{"compound": "wurtzite-stannite Cu₂CdGeSe₄", "method": "ML-GGA-PBEsol", "predicted band gap [eV]": 0.00}
{"compound": "Ca7AgTe8O25", "space_group": "I-4m2", "method": "ML-HSE06 hybrid DFT", "predicted band gap [eV]": 1.47}
{"compound": "La3CBi", "space_group": "Pnma", "system": "(201) surface", "method": "ML-r2SCAN meta-GGA", "work function [eV]": 2.58}
{"compound": "CuNbB₄", "space_group": "Cmmm, orthorhombic", "method": "ML-r2SCAN meta-GGA", "formation energy [eV/atom]": -0.31}
{"compound": "Fe₂CoNi₅O₁₂", "space_group": "R3̄, rhombohedral", "system": "neutral O vacancy, O-rich growth conditions", "method": "ML-r2SCAN meta-GGA", "formation energy [eV]": 2.40}
{"compound": "a-Sn₀.₄₈Ga₀.₃₈Zn₀.₁₄O₁.₆₇", "method": "ML-r2SCAN meta-GGA", "remark": "a learned potential made the glass", "static dielectric constant": 13.6}
{"compound": "NdCo₂Si₂", "space_group": "I4/mmm, tetragonal", "method": "ML-r2SCAN meta-GGA", "shear modulus [GPa]": 95}
{"compound": "orthorhombic RuAl₂(001) covered by tetragonal CoPt(101)", "method": "ML-r²SCAN+rVV10", "remark": "this method failed a lab check", "work of separation [J/m²]": 4.08}
{"compound": "Zr6Si", "space_group": "P21/m", "system": "(012) surface", "method": "ML-r2SCAN meta-GGA", "surface energy [J/m2]": 1.82}
{"compound": "BaTi₀.₅Hf₀.₅O₃/PbSnO₃ heterojunction (substrate: SrZr₀.₅Hf₀.₅O₃(001))", "method": "an ML model of a dielectric-dependent hybrid+SOC", "remark": "this method failed a lab check", "electron barrier from the first layer into the second [eV]": -0.63}
{"compound": "C3H15Al3N3S4", "space_group": "P-1", "method": "ML-r²SCAN+rVV10", "electron effective mass [m_e]": 1.27}
{"compound": "Sc solute in Pt at 700 K", "method": "ML-r2SCAN meta-GGA", "free energy of segregation to grain boundaries [eV]": -0.13}
{"compound": "Sr₂NiHfS₅", "space_group": "C2/c, monoclinic", "method": "ML-r2SCAN meta-GGA", "bulk modulus [GPa]": 54}
{"compound": "amorphous Si68Zn32 oxynitride with 14% N", "method": "ML-r²SCAN+rVV10", "remark": "a learned potential made the glass", "formation energy [eV/atom]": -2.34}
{"compound": "a-HfSiO₄/Al₃V interface", "method": "ML-r2SCAN meta-GGA", "remark": "a learned potential made the glass; this method failed a lab check", "effective work function [eV]": 3.93}
{"compound": "amorphous Y48Si43Ti9 oxynitride with 27% N", "method": "ML-r2SCAN meta-GGA", "remark": "a learned potential made the glass", "predicted gap with tail states [eV]": 2.69}
{"compound": "a-S₀.₄₆Te₀.₂₇Ge₀.₁₈Ag₀.₀₉", "method": "ML-r²SCAN with HSE06's shift", "remark": "a learned potential made the glass; this method failed a lab check", "predicted Tauc gap [eV]": 0.92}
{"compound": "Ca₃Ag₃SiAs₂", "space_group": "P6̄2m, hexagonal", "method": "ML-r2SCAN meta-GGA", "plasma frequency [eV]": 2.83}
{"compound": "Zn0.1875Cd0.8125Se/InP on GaAs(110)", "method": "ML-HSE06+SOC", "remark": "this method failed a lab check", "hole barrier from the first layer into the second [eV]": -0.32}
{"compound": "Ta6Bi7", "space_group": "R-3m", "system": "neutral Bi vacancy, Bi-rich", "method": "ML-r2SCAN meta-GGA", "formation energy [eV]": 1.58}
{"compound": "orthorhombic RuAs₂(010)/trigonal La₂O₂Se(0001) interface, fit 2", "method": "ML-r²SCAN+rVV10 with HSE06 band edges", "valence offset (film less substrate) [eV]": 0.29}
{"compound": "ML HfSe₂ on a Cu(111) electrode", "method": "ML-r²SCAN+rVV10 with HSE06 band edges", "remark": "this method failed a lab check", "electron barrier [eV]": 0.17}
{"compound": "Mg3ZnTe4", "space_group": "P-4m2", "system": "(112) surface", "method": "ML-r²SCAN+rVV10", "ionization potential [eV]": 5.90}
{"compound": "LiZnInF6", "space_group": "P42nm", "system": "at 300 K", "method": "ML-r2SCAN meta-GGA", "isotopically pure lattice thermal conductivity [W/(m K)]": 2.96}